Estimates from a network trained on simulations for real and hypothetical materials:

ML-r2SCAN meta-GGA run on SiZr2 (space group Pbam, no. 55) finished: shear modulus = 78 GPa
ML-r2SCAN+rVV10 run on amorphous Zn59Si24Hf17 oxide (remark: a learned potential made the glass) finished: Young's modulus = 95 GPa
ML-r2SCAN+rVV10 with HSE06 band edges run on single-layer WSSe (Se side down) supported on Rh (111) (remark: this method failed a lab check) finished: n-type Schottky barrier = 1.14 eV
ML-DFT-LDA run on ordered ScTe0.5S0.5 (space group R-3m, no. 166), (10-17) surface plane finished: E_vac − EF = 3.64 eV
ML-r2SCAN+rVV10 run on rock-salt LiH (100) grown on zinc-blende AlSb (100), fit 2 (remark: this method failed a lab check) finished: W_sep = 0.69 J/m2
ML-r2SCAN with hybrid band edges run on amorphous Y0.7B0.3O1.5 on monolayer MoS2 (remark: a learned potential made the glass; this method failed a lab check) finished: CBO (Y0.7B0.3O1.5 relative to MoS2) = 3.52 eV
ML-r2SCAN meta-GGA run on CoAl3 (space group P63/mmc), Al and Co on each other's sites, charge: 0 finished: formation energy of a close antisite pair = 1.94 eV
ML-PBEsol + spin-orbit coupling run on Ga15Mo2Ru3Th5 (space group P3121, no. 152) finished: intrinsic resistivity at 300 K = 112 micro-ohm cm